Machine-learning estimates, not calculations

ML-HSE06 run on HfO₂ in Pca2₁, (W(Hf) + Ag(Hf)) complex (remark: shallow levels aren't counted) finished: charge-state transition level (7−/8−) under the CBM = 0.01 eV